crystalline TaW/a-ZrO2, with 2 interfacial O atoms per nm²
functional: ML-r²SCAN
remark: a learned potential made the glass; this method failed a lab check
effective work function: 3.9 eV

Ge20Sb21Se59 glass (at.%)
functional: an ML model of a learned potential
density: 4.7 g/cm³

NaAs4 in Immm, no. 71
functional: ML-r2SCAN+rVV10, quasi-harmonic to first order
mean linear thermal expansion at 300 K by r2SCAN: 25 10⁻⁶/K

amorphous Si88Ni12 oxide
functional: ML-r2SCAN+rVV10
remark: a learned potential made the glass
formation energy: -2.9 eV/atom

TiO(NO3)2 in P31, no. 144
functional: ML-r2SCAN+U+rVV10
predicted band gap: 2.9 eV

KTaO3/NaTa0.5Sb0.5O3 heterostructure, strained to KTaO3 (001)
functional: an ML model of a dielectric-dependent hybrid+SOC
remark: this method failed a lab check
electron barrier from the first layer into the second: 0.7 eV

Li2Ta3Fe4N8 in C2, no. 5, (11-2) surface plane
functional: ML-r²SCAN
adsorption energy of Cl by r2SCAN: -1.8 eV

Rb2Al4SnTe8 in C2, no. 5, Si on the Al site
functional: ML-r2SCAN+rVV10 with HSE06 band edges
remark: further charges may be stable
transition level above valence band (+1/0): 1.5 eV

Cr4V4O13 in P-1, no. 2
functional: ML-HSE06
predicted band gap: 2.1 eV

K9Na2LiO6 in C2/m, no. 12
functional: ML-r²SCAN
electronic permittivity by r2SCAN: 2.9

SiGe(001) with a CuGa2 overlayer
functional: ML-r2SCAN with HSE06 band edges
remark: this method failed a lab check
electron barrier: 0.8 eV

CaIr5P2 in Immm, no. 71, (011) surface plane
functional: ML-r2SCAN+rVV10
surface energy: 2.1 J/m²

Ca3SbCl3 in I4132, no. 214, (110) surface plane, from the bulk band edges
functional: ML-HSE06
ionization potential: 4.4 eV

Zn2OTe in I-42d, no. 122, In on the Zn site
functional: ML-r2SCAN with HSE06 band edges
remark: further charges may be stable
transition level above valence band (+1/0): 1.2 eV

Au4Fe2In in R3m, no. 160
functional: ML-r²SCAN
predicted band gap: 0.0 eV

ZrFe2Pd9 in P4/mmm, no. 123
functional: ML-r²SCAN
bulk modulus: 184 GPa

AuIn2(111)/arsenene monolayer junction
functional: ML-r2SCAN+rVV10
unrelaxed work of separation: 0.5 J/m²

SnO2–HfO2–SiO2–B2O3 glass (41 mol% SnO2, 33.8 mol% HfO2, 22.6 mol% SiO2, 2.6 mol% B2O3)
functional: ML-r2SCAN+rVV10
remark: a learned potential made the glass
formation energy: -2.6 eV/atom

film of Ca(111) on calcite-type MgCO3(10−14)
functional: ML-r2SCAN+rVV10 with HSE06 band edges
electron barrier: 1.4 eV

PdGeS3 in C2/m, no. 12, Bi on the S site
functional: an ML model of the study of a defect (r2SCAN+rVV10, against HSE06's band edges)
remark: further charges may be stable
defect's formation energy in mid-gap, under the growth that favours it: 1.9 eV

Fm-3m TmN(100) on P-31m SrSb2O6(10-12)
functional: ML-r2SCAN+rVV10
remark: this method failed a lab check
work of separation: 1.5 J/m²

La2ZrSe5 in Pnma, no. 62, (012) surface plane
functional: ML-r2SCAN+rVV10
ionization potential: 5.2 eV

FeInCr2O6 in P-3m1, no. 164
functional: ML-HSE06
predicted band gap: 2.9 eV

film of Ir(111) on Ca-terminated orthorhombic perovskite-type CaSnO3(010)
functional: ML-r2SCAN+rVV10 with HSE06 band edges
electron barrier: 1.0 eV